| compound | symmetry | functional | permittivity at 633 nm (ε1) |
|---|---|---|---|
| TiSi3 | P21/c | ML-r2SCAN | 9.0 |
| Y2Fe7Ge8Pd9 | P3m1 | ML-r2SCAN | -0.3 |
| Sr3La5Pd8 intermetallic | P4/mmm | ML-r2SCAN | -1.5 |
| Sr2Ga3Al4N | P-4m2 | ML-r2SCAN | 8.2 |
| Zr2Au3 | Cmce | ML-r2SCAN | 2.8 |
| ordered In0.25Al0.75 | P4/mbm | ML-r2SCAN | -51.0 |
| Y2Sc3Cu6BAu6 | R-3m | ML-r2SCAN | -6.6 |
| Zr3Zn9Ge12P3Ir | Cmcm | ML-r2SCAN | 7.0 |